Compound, Symmetry, Functional, ΔHf [eV atom⁻¹]
hexagonal C2GeSb2Ta4, P-6m2, ML-r2SCAN, -0.38
trigonal S16Se9W8, P-3, ML-r2SCAN+rVV10, -0.65
TaNi2P, Cmcm, ML-r2SCAN, -0.65
tetragonal BaI4Zn, I41/a, ML-r2SCAN+rVV10, -1.37
monoclinic Ir2NiTe3, C2/m, ML-r2SCAN, -0.10
cubic As2BaCu6, Pa-3, ML-r2SCAN, -0.26
Al2ZnSiSb2As2, Cc, ML-r2SCAN+rVV10, -0.26
orthorhombic BH6N, Cmc21, ML-r2SCAN+rVV10, -0.28
monoclinic Ca2CuSn2, C2/m, ML-r2SCAN, -0.59
Cu3SnTa3O11, R-3c, ML-HSE06, -2.08
monoclinic NbNi2Se3, P21/m, ML-r2SCAN+rVV10, -0.61
Y5ZrRu6, I4mm, ML-r2SCAN, -0.36
orthorhombic Ge5SrZr4, Immm, ML-r2SCAN+rVV10, -0.76
tetragonal In2MnSSe3, P41, ML-r2SCAN+rVV10, -0.77
trigonal Nb3O10V, P-3m1, ML-PBEsol, -2.57
trigonal Al2Ge2Ni2O9, P-3c1, ML-r2SCAN+U, -2.21